(102)-oriented tetragonal ZnSiAs2 surface in I-42d, tetragonal; ML-r2SCAN+rVV10; IP 5.31 eV